Approximate values: calculated results with some random noise added.

Within approximate DFT (r2SCAN), the energy change on moving from the main interface site to an interstitial site in the interface for interstitial Li at the Ge/Si(110) interface (1.59×10¹⁴ per cm²) comes to about 0.0 eV.
Our approximate hybrid DFT (HSE06) estimate of the 3D migration barrier for Ta migration by the interstitial mechanism in TiO2 (I41/amd, anatase, charge +5) (remark: In r2SCAN a form with the displaced host atom further from the guest, or the host further rearranged, lies up to 0.3 eV below the lowest compact form) is 2.49 eV.
According to approximate hybrid DFT (HSE06), the metastable E_CBM - E(+1/+2) for Ga on Sn's site next to N on O's site in rutile SnO2 (P42/mnm) equals 1.34 eV.
According to approximate DFT (r2SCAN), the GB segregation energy at the energetically preferred site for Zn in Pd at 900 K equals -0.37 eV.
For the C-doped Mo Σ3(110) twist GB (interstitial site 2), the grain boundary segregation energy per defect at the approximate r²SCAN (Ansatz, on a learned potential's structure, coarse mesh) level of theory is -1.4 eV.
The shift in the Schottky barrier for electrons obtained with approximate r²SCAN (VASP, relaxed) for As_Si at the a-Ti0.33(Si,Ge)0.67/Si0.5Ge0.5 contact (sample 3, plane 1, site 1, neighbours: 1 Ge, 3 Si) is -0.28 eV.
Within approximate r²SCAN with HSE06 band edges, the hole barrier height for a film of ErS on Si (100) (remark: this method failed its lab check; 4f levels left out) comes to about 0.0 eV.
The approximate r²SCAN+rVV10 with HSE06 band edges result for the barrier height for holes going from BeS to CdP2 of a cubic BeS (110)/orthorhombic CdP2 (010) stack is about -2.12 eV.
The approximate hybrid DFT (HSE06) functional places the binding energy Eb (energy released on pairing) for neutral pair from neutral constituents for N_P–O_P in GaP at about 0.22 eV.
Next is Lu on Hf's site next to Nb on Hf's site in monoclinic HfO2 (P21/c), where approximate hybrid DFT (HSE06) puts the binding energy Eb (energy released on pairing) for Fermi energy at the conduction band edge at -0.48 eV.
